formula & symmetry & case & functional & result \\
\hline
orthorhombic ErV$_{2}$Pd & Pmma & neutral erbium vacancy, Er-rich & ML-r2SCAN & energy of formation 3.29 eV \\
Ra6Zr6Mn3Bi3O19 & P21/c & - & ML-HSE06 & predicted E$_{g}$ 1.05 eV \\